Surrogate-model predictions

Within estimated r2SCAN+rVV10, NbB2(0001)/ScTe(10-10) is found to have an ideal work of separation of 1.7 J/m².
Within estimated r2SCAN+rVV10, Ag(110)/hexagonal MoTe2(0001) (remark: this method failed a lab check: work of separation) is found to have an ideal work of separation of 0.9 J/m².
Within estimated r2SCAN+rVV10, TlAlF4(001)/hexagonal CdSe(11-20) is found to have an ideal work of separation of 0.3 J/m².
Ba2MgWO6(100)/cubic GeTe(110) was studied in estimated r2SCAN+rVV10, where its ideal work of separation equals 0.8 J/m².
Fm-3m SnF3(110) on Fm-3m GeTe(110) was studied in estimated r2SCAN+rVV10, where its ideal work of separation equals 0.3 J/m².
Within estimated r2SCAN+rVV10, Cu(110)/NdPt2(110) is found to have an ideal work of separation of 3.2 J/m².
Co2FeAl(110)/Ag2GeO3(001) was studied in estimated r2SCAN+rVV10 (remark: this method failed a lab check: work of separation), where its ideal work of separation equals 2.5 J/m².
Within estimated r2SCAN+rVV10, BaMgF4(010)/InGaP2(112) [zincblende (110)] is found to have an ideal work of separation of 0.6 J/m².
PdCu3(110)/MgPd(110) was studied in estimated r2SCAN+rVV10, where its ideal work of separation equals 3 J/m².
Within estimated r2SCAN+rVV10, ErMg(110)/tetragonal BaTiO3(100) (remark: this method failed a lab check: work of separation) is found to have an ideal work of separation of 2.6 J/m².
Mo3Al2C(100)/LiGa(100) was studied in estimated r2SCAN+rVV10, where its ideal work of separation equals 3 J/m².
Within estimated r2SCAN+rVV10, Ta3B2(111)/Co2MnSi(111) is found to have an ideal work of separation of 4.8 J/m².
Within estimated r2SCAN+rVV10, KYS2(0001)/CdF2(111) is found to have an ideal work of separation of 0.4 J/m².
R-3m SrSn2As2(0001) on F-43m ZnTe(110) was studied in estimated r2SCAN+rVV10 (remark: this method failed a lab check: work of separation), where its ideal work of separation equals 0.3 J/m².
Within estimated r2SCAN+rVV10, Pd3Te2(010)/Mg3Sb2(0001) (remark: this method failed a lab check: work of separation) is found to have an ideal work of separation of 1.4 J/m².
Within estimated r2SCAN+rVV10, ThRh3(110)/MgV2O6(001) (remark: this method failed a lab check: work of separation) is found to have an ideal work of separation of 1.8 J/m².
Pd(111) on MgB2(10−11) (aluminium diboride structure) was studied in estimated r2SCAN+rVV10 (remark: this method has passed no lab check, and failed one on pairs that react), where its ideal work of separation equals 3.8 J/m².
Within estimated r2SCAN+rVV10, ZrRh3(110)/BaF2(111) (remark: this method failed a lab check: work of separation) is found to have an ideal work of separation of 1.1 J/m².
Within estimated r2SCAN+rVV10, YMg(110)/SrMg2As2(0001) (remark: this method failed a lab check: work of separation) is found to have an ideal work of separation of 1.2 J/m².
Within estimated r2SCAN+rVV10, the interface between Pd(001) and NaCl(110) (remark: this method failed a lab check: a work of adhesion's change between two substrates) is found to have an ideal work of separation of 0.7 J/m².
P63/mmc Cd(0001) on P-3m1 HfS2(0001) was studied in estimated r2SCAN+rVV10 (remark: this method failed a lab check: work of separation), where its ideal work of separation equals 0.5 J/m².
Within estimated r2SCAN+rVV10, Ni3P(110)/PaAs(100) is found to have an ideal work of separation of 2.5 J/m².
Within estimated r2SCAN+rVV10, Fm-3m Co(100) on Pnnm Bi2O2S(110) (remark: this method failed a lab check: work of separation) is found to have an ideal work of separation of 1.3 J/m².
Within estimated r2SCAN+rVV10, LaYO3(001)/rhombohedral CuAlO2(01-12) is found to have an ideal work of separation of 1.7 J/m².
Within estimated r2SCAN+rVV10, Ti3O(0001)/Ni2Si(001) is found to have an ideal work of separation of 4.9 J/m².
Ba2NF(10-14)/Cu2GeSe3(010) was studied in estimated r2SCAN+rVV10, where its ideal work of separation equals 1.2 J/m².
P-6m2 MoC(10-10) on Pnma SnS(100) was studied in estimated r2SCAN+rVV10 (remark: this method failed a lab check: work of separation), where its ideal work of separation equals 0.8 J/m².
Within estimated r2SCAN+rVV10, Pt(100)/PrHg(110) is found to have an ideal work of separation of 4.2 J/m².
Cmcm Hf3AlN(001) on Im-3m Na(110) was studied in estimated r2SCAN+rVV10, where its ideal work of separation equals 1.1 J/m².
Within estimated r2SCAN+rVV10, Ir3Si4(100)/ZrSi(010) is found to have an ideal work of separation of 2.8 J/m².
Pd20Te7(11-20)/Ni2Si(100) was studied in estimated r2SCAN+rVV10, where its ideal work of separation equals 3.1 J/m².
Ru(0001) on K-ended KMgF3(001) (cubic perovskite structure) was studied in estimated r2SCAN+rVV10 (remark: this method failed a lab check: a work of adhesion's change between two substrates), where its ideal work of separation equals 0.4 J/m².